ML estimates (not first-principles results).

With ML-r²SCAN+rVV10 with HSE06 band edges, we obtain for the rhombohedral KNdS2(0001)/cubic AlSb(100) interface, fit 2 (remark: 4f levels left out) a band offset VBM(film) − VBM(substrate) of 0.34 eV.

With ML-r²SCAN+rVV10 with HSE06 band edges, we obtain for the cubic Na2Se(110)/trigonal SrMg2As2(10-11) interface a band offset VBM(film) − VBM(substrate) of -1.50 eV.

With ML-r²SCAN+rVV10 with HSE06 band edges, we obtain for C2/m In2Ge2O7(110) on P63/mmc WSe2(0001) a band offset VBM(film) − VBM(substrate) of -3.25 eV.

With ML-r²SCAN+rVV10 with HSE06 band edges, we obtain for the cubic FeS2(100)/orthorhombic BiNbO4(100) interface a band offset VBM(film) − VBM(substrate) of 1.51 eV.

With ML-r²SCAN+rVV10 with HSE06 band edges, we obtain for P-6m2 GaSe(0001) on R-3c GaF3(01-12) a band offset VBM(film) − VBM(substrate) of 6.67 eV.

With ML-r²SCAN+rVV10 with HSE06 band edges, we obtain for the SnSe(100) (Pnma)/cubic LuNiSb(110) interface a band offset VBM(film) − VBM(substrate) of -0.83 eV.

With ML-r²SCAN+rVV10 with HSE06 band edges, we obtain for R-3m Ba3V2O8(01-12) on P-6m2 GaSe(0001) a band offset VBM(film) − VBM(substrate) of -1.59 eV.

With ML-r²SCAN+rVV10 with HSE06 band edges, we obtain for the cubic Sr3BiN(110)/rhombohedral RbHoO2(10-14) interface (remark: 4f levels left out) a band offset VBM(film) − VBM(substrate) of 3.65 eV.

With ML-r²SCAN+rVV10 with HSE06 band edges, we obtain for R-3m RbLuSe2(0001) on I222 Ag2BaSnSe4(001) a band offset VBM(film) − VBM(substrate) of 0.68 eV.

With ML-r²SCAN+rVV10 with HSE06 band edges, we obtain for the rhombohedral NiTiO3(0001)/cubic Cu3TaTe4(100) interface a band offset VBM(film) − VBM(substrate) of -1.28 eV.

With ML-r²SCAN+rVV10 with HSE06 band edges, we obtain for the tetragonal LaCuOSe(102)/cubic NaI(100) interface a band offset VBM(film) − VBM(substrate) of 1.92 eV.

Calculations on I-42d CuGaS2(110) on P63/mmc GaS(0001) with ML-r²SCAN+rVV10 with HSE06 band edges yield a band offset VBM(film) − VBM(substrate) of 0.21 eV.

With ML-r²SCAN+rVV10 with HSE06 band edges, we obtain for P63mc CdBr2(0001) [4H polytype] on Pm-3m SrTiO3(100) a band offset VBM(film) − VBM(substrate) of -1.22 eV.

Calculations on R-3m Cs2O(0001) on F-43m CdS(111)A with ML-r²SCAN+rVV10 with HSE06 band edges yield a band offset VBM(film) − VBM(substrate) of 1.97 eV.

With ML-r²SCAN+rVV10 with HSE06 band edges, we obtain for the cubic NaCl(110)/orthorhombic BaNb2O6(021) interface a band offset VBM(film) − VBM(substrate) of -0.02 eV.

With ML-r²SCAN+rVV10 with HSE06 band edges, we obtain for the tetragonal AgAlTe2(101)/tetragonal K2MgH4(001) interface, fit 2 a band offset VBM(film) − VBM(substrate) of 0.29 eV.

With ML-r²SCAN+rVV10 with HSE06 band edges, we obtain for the rhombohedral RbTbS2(0001)/rhombohedral ZnPtF6(01-12) interface, fit 2 (remark: 4f levels left out) a band offset VBM(film) − VBM(substrate) of 3.33 eV.

With ML-r²SCAN+rVV10 with HSE06 band edges, we obtain for the rhombohedral Ga3PO7(11-20)/monoclinic InTaO4(010) interface a band offset VBM(film) − VBM(substrate) of -0.14 eV.

Calculations on the monoclinic ZrSe3(001)/hexagonal GaN(10-10) interface with ML-r²SCAN+rVV10 with HSE06 band edges yield a band offset VBM(film) − VBM(substrate) of 0.34 eV.

With ML-r²SCAN+rVV10 with HSE06 band edges, we obtain for the monoclinic Y2SiO5(20-1)/orthorhombic MgSiN2(100) interface a band offset VBM(film) − VBM(substrate) of -1.64 eV.

Calculations on the tetragonal CdSnP2(110)/hexagonal InN(0001)A interface with ML-r²SCAN+rVV10 with HSE06 band edges yield a band offset VBM(film) − VBM(substrate) of 0.69 eV.

Calculations on the tetragonal CuAlS2(110)/cubic LiBr(100) interface with ML-r²SCAN+rVV10 with HSE06 band edges yield a band offset VBM(film) − VBM(substrate) of 1.91 eV.

With ML-r²SCAN+rVV10 with HSE06 band edges, we obtain for R-3c GaF3(0001) on P63/m Ba4Ta2O9(0001) a band offset VBM(film) − VBM(substrate) of -5.80 eV.

With ML-r²SCAN+rVV10 with HSE06 band edges, we obtain for the cubic LiZnN(110)/trigonal Si3N4(10-10) interface a band offset VBM(film) − VBM(substrate) of 1.04 eV.

With ML-r²SCAN+rVV10 with HSE06 band edges, we obtain for the trigonal SrMg2Sb2(0001)/cubic CdS(111)A interface a band offset VBM(film) − VBM(substrate) of 1.44 eV.

With ML-r²SCAN+rVV10 with HSE06 band edges, we obtain for the monoclinic Cu2SiSe3(010)/tetragonal CdSnAs2(100) interface, fit 2 a band offset VBM(film) − VBM(substrate) of -0.18 eV.

With ML-r²SCAN+rVV10 with HSE06 band edges, we obtain for the cubic GaSb(111)A/tetragonal BaO2(110) interface a band offset VBM(film) − VBM(substrate) of 2.82 eV.

With ML-r²SCAN+rVV10 with HSE06 band edges, we obtain for I-4 Cu2ZnSnSe4(100) on P-3m1 Hf2N2S(01-11), fit 2 a band offset VBM(film) − VBM(substrate) of 0.28 eV.

With ML-r²SCAN+rVV10 with HSE06 band edges, we obtain for the monoclinic GdTaO4(11-1)/trigonal MgBr2(0001) interface (remark: 4f levels left out) a band offset VBM(film) − VBM(substrate) of -0.01 eV.

With ML-r²SCAN+rVV10 with HSE06 band edges, we obtain for P-43n Ag3PO4(110) on P3121 AlPO4(10-10) a band offset VBM(film) − VBM(substrate) of 3.99 eV.

With ML-r²SCAN+rVV10 with HSE06 band edges, we obtain for the tetragonal ZnGeAs2(100)/cubic Y3Al5O12(100) interface a band offset VBM(film) − VBM(substrate) of 3.93 eV.

Calculations on the orthorhombic MgTi2O5(001)/hexagonal SrP(10-10) interface with ML-r²SCAN+rVV10 with HSE06 band edges yield a band offset VBM(film) − VBM(substrate) of -3.71 eV.